Estimates, from a fitted model

ML-estimated thermal conductivity [W/(m K)]:
MgSiSb2 | 10
Zr0.94Ti0.06CoSb | 13
NiAl2Te4 | 2.6
Al0.804P2.198Si0.056Ti0.942 | 5.4
CrSiS3 | 2.8
Cs7Ga4Te8 | 0.55
GdCoSi4 | 15
Cu3TiS3.85Se0.15 | 3.3
CaBi3 | 15
Cd0.98Al0.02O | 6.7
Ce2SSe2 | 1.3
AgCd2AlTe4 | 1.1
ZnMgSb | 3.3
RbNa8Ga3Sb6 [Pnma, orthorhombic] | 1.0
CsGdSe2 | 1.4
CaAg2SnTe4 | 0.48